ZnS–In₀.₂₅Ga₀.₇₅As₀.₆₂₅P₀.₃₇₅ heterointerface, (110) orientation, at the in-plane lattice constant of AlAs by ML-HSE06 + spin-orbit coupling (remark: this method failed a lab check) → conduction band lineup (In₀.₂₅Ga₀.₇₅As₀.₆₂₅P₀.₃₇₅ measured from ZnS) -0.03 eV
Ta₂Nb (space group I4/mmm), (112) face by ML-BEEF-vdW, on RPBE's structures → H adsorption energy (BEEF-vdW) -0.84 eV
Tl₂CdGeO₄ (space group Pmn2₁), interstitial Cd diffusion, ion charge: 2, path: the easiest by ML-r2SCAN+U on a learned potential's paths → Em 0.31 eV
Mg₂NiWO₆ (space group R3) by ML-r2SCAN+U (remark: without LO-TO splitting) → highest phonon wavenumber at q = 0 (without LO–TO splitting) 831 cm^-1
GaN(000-1) covered by Ru₂Si by ML-r2SCAN → interface energy 1.91 J/m^2
Mg₄Cd₂SeS₅ (space group P3m1) by ML-r2SCAN+rVV10 (remark: without LO-TO splitting) → highest phonon wavenumber at q = 0 (without LO–TO splitting) 379 cm^-1
NaSbO₃–Ba₀.₅Ca₀.₅SnO₃ heterointerface, (001) orientation, at the in-plane lattice constant of SmScO₃ by an ML model of a dielectric-dependent hybrid + spin-orbit coupling (remark: this method failed a lab check) → conduction band lineup (Ba₀.₅Ca₀.₅SnO₃ measured from NaSbO₃) 1.22 eV
Mn₂CoAl (space group Immm), (001) face by ML-r2SCAN → E_ads(C) from r2SCAN 1.22 eV
Ta₃In on an amorphous Al₂O₃ substrate by ML-r2SCAN (remark: a learned potential made the glass) → unrelaxed work of separation 1.16 J/m^2
SrTiTeO6 (space group C2221) by ML-r2SCAN → electronic dielectric constant 3.80
amorphous Sb40Ga21S39 by ML-r2SCAN+D3 (remark: a learned potential made the glass) → predicted band gap (tail states excluded) 1.33 eV
Na₅Ti₃O₁₂ (space group P-62m), neutral Ti vacancy, μ_Ti at the Ti-rich limit by ML-r2SCAN → E_form 12.14 eV
In₀.₀₆₂₅Al₀.₅₆₂₅Ga₀.₃₇₅As–Si₀.₆₈₇₅Ge₀.₃₁₂₅ heterointerface, (110) orientation, at the in-plane lattice constant of Ge by ML-HSE06 + spin-orbit coupling (remark: this method failed a lab check) → conduction band lineup (Si₀.₆₈₇₅Ge₀.₃₁₂₅ measured from In₀.₀₆₂₅Al₀.₅₆₂₅Ga₀.₃₇₅As) -0.49 eV
SrCaNbRh₂C₂N₂ (space group P-4m2) by ML-r2SCAN → predicted VBM–CBM gap 0.00 eV
TiH2 on GaSb(001) by ML-r2SCAN with HSE06 band edges (remark: this method failed a lab check) → electron Schottky barrier 0.32 eV
Ca4In3SiPt2 (space group C2/m) by ML-r2SCAN → K0 56 GPa